A fitted model's guesses for real and hypothetical materials (not first-principles results)

With ML-r2SCAN+rVV10, we obtain for monoclinic BiPaS₄ (space group C2/m, no. 12) a single-crystal elastic constant C13 of 22 GPa.
With ML-r2SCAN, we obtain for MnRuSi2 (space group Pmma) a Drude plasma energy (maximum over directions) of 5.70 eV.
With ML-r2SCAN, we obtain for NaVF6 (space group P-1) a predicted V(dE_g/dV) of 0.00 eV.
Calculations on tetragonal NaTl₂I₃ (space group I4/mmm, no. 139) with ML-r2SCAN shifted to the HSE06 gap + spin-orbit coupling yield an ideal solar conversion efficiency of a 0.5 micron thick PV cell without phonon-assisted absorption of 9.7 %.
With ML-r2SCAN, we obtain for LaMg4In (space group Cmcm) a ρλ of 26.4 ×10⁻¹⁶ Ω m².
Calculations on LuCoGa5 (space group P4/mmm) with ML-r2SCAN yield an ω_p,min of 3.77 eV.
With ML-r2SCAN, we obtain for orthorhombic CaMg₂Sc₃ (space group Cmmm, no. 65) an interband part of Im ε(ω) at a photon energy of 5 eV of 4.46.
Calculations on monoclinic K₂TeO₃ (space group P2₁/c, no. 14) with ML-r2SCAN yield an electron effective mass m_n* (density of states) of 2.9 m_0.